Learned estimates of DFT results for possibly hypothetical materials (not calculations)

triclinic ZnFeCo$_{2}$Ge$_{4}$ in #1, single Ge ↔ Zn site swap, charge: 0; ML-r²SCAN; antisite pair formation energy (nearby sites) 0.5 eV
monoclinic C$_{6}$H$_{6}$BFO$_{2}$ in #14; ML-r2SCAN+rVV10; predicted band gap 3.7 eV
monoclinic Rb$_{2}$CrS$_{3}$ in #12, Cr$_{S}$ defect, at the chemical potential limit most favorable to the defect; ML-r2SCAN+rVV10 with HSE06 band edges (remark: further charges may be stable); E$_{form}$ (E$_{F}$ at midgap) 2.9 eV
CuScPuS4 in C2/m; ML-r²SCAN; hole eff. mass 1.5 m0